Estimated by a model fitted to DFT

We ran ML-r2SCAN+rVV10 on the cubic TmTl(100)/tetragonal RbAlF₄(111) interface (remark: this method failed a lab check: work of separation) and found that its work per unit area to separate the interface into two free surfaces is 1.06 J/m2.
We ran ML-r2SCAN+rVV10 on the cubic K₂Te(110)/orthorhombic LaScO₃(100) interface and found that its work per unit area to separate the interface into two free surfaces is 0.81 J/m2.
We ran ML-r2SCAN+rVV10 on the tetragonal In(101)/trigonal SiTe₂(101̄0) interface and found that its work per unit area to separate the interface into two free surfaces is 0.7 J/m2.
When the hexagonal YB₂(101̄1)/cubic MgTe₂(100) interface is calculated with ML-r2SCAN+rVV10 (remark: this method failed a lab check: work of separation), the work per unit area to separate the interface into two free surfaces is 1.64 J/m2.
We ran ML-r2SCAN+rVV10 on the cubic HfN(100)/orthorhombic LaBO₃(101) interface (remark: this method failed a lab check: work of separation) and found that its work per unit area to separate the interface into two free surfaces is 1.24 J/m2.
When the cubic Li₂AgSb(100)/cubic BAs(100) interface is calculated with ML-r2SCAN+rVV10, the work per unit area to separate the interface into two free surfaces is 1.25 J/m2.
When the orthorhombic CuTe(001)/cubic V₃Ge(111) interface is calculated with ML-r2SCAN+rVV10, the work per unit area to separate the interface into two free surfaces is 2.32 J/m2.
When the monoclinic Pd₅B₂(100)/cubic Nb₃Pt(110) interface is calculated with ML-r2SCAN+rVV10, the work per unit area to separate the interface into two free surfaces is 4.13 J/m2.